Surrogate-model predictions for possibly hypothetical materials (not simulated directly)

(100) Hf4ON surface (P2_1/c) by ML-r2SCAN+rVV10 => specific surface energy 2.3 J m-2
amorphous In0.47Zr0.22Y0.18Zn0.13O1.545 by ML-r2SCAN+rVV10 (remark: a learned potential made the glass) => E-modulus 112 GPa
orthorhombic Ca2Ga2O5(010) covered by rhombohedral ZnSnF6(11-20) by ML-r2SCAN+rVV10 with HSE06 band edges => valence band offset (ZnSnF6 relative to Ca2Ga2O5) -3.4 eV
monolayer PtS2 on WSi2(110) by ML-r2SCAN+rVV10 with HSE06 band edges (remark: this method failed a lab check) => electron Schottky barrier 1.1 eV
WTe (Pm-3m) by ML-r2SCAN meta-GGA => electron-phonon resistivity at 300 K 65 micro-ohm cm
amorphous SiO2/HfO2 with an oxide layer of 75% Rb and 25% Bi by ML-r2SCAN meta-GGA (remark: a learned potential made the glass; this method failed a lab check; the HfO2 is largely crystalline) => Vth shift -1.81 V
LaVO4 (I41/a), (101) surface, from the bulk band edges by ML-HSE06 hybrid DFT => E_vac − E_VBM 6.5 eV
SrAs2O4 (C2/m) by ML-r2SCAN and r2SCAN+rVV10 => static dielectric constant ε0 9
Nb3Ti3Zn2 (R32) by ML-r2SCAN meta-GGA => elastic shear modulus 55 GPa
pyrochlore Pt2Nd2O7 by ML-HSE06 hybrid DFT (remark: 4f levels left out) => predicted bandgap 2.7 eV
Sr0.5Pb0.5Sn0.75Ti0.25O3/La0.5Bi0.5In0.5Lu0.5O3, strained to Ba0.5Pb0.5TiO3 (001) by an ML model of a dielectric-dependent hybrid+SOC (remark: this method failed a lab check) => valence band offset (Sr0.5Pb0.5Sn0.75Ti0.25O3 relative to La0.5Bi0.5In0.5Lu0.5O3) -0.3 eV
amorphous B9C6Hf85 (density 2.479 g/cm³) by ML-r2SCAN+rVV10 (remark: a learned potential made the glass) => per-atom formation energy 0.1 eV/atom
Cs10K3Ge2Bi5P2 (Pnma), temperature: 300 by ML-r2SCAN+rVV10 => isotropic average of the lattice thermal conductivity tensor at 300 K without isotopic disorder (phonon Boltzmann equation, r2SCAN meta-GGA) 0.24 W/m·K
K2Al(SeO4)F3 (Pbcn) by ML-HSE06 hybrid DFT => predicted bandgap 6.1 eV
(110) Ni4Co3Fe surface (P4/mmm) by ML-r2SCAN meta-GGA => E_vac − EF 4.7 eV
Pd(001) on TaN(001) (rock salt structure) by ML-r2SCAN+rVV10 (remark: this method failed a lab check) => ideal work of separation 3.7 J m-2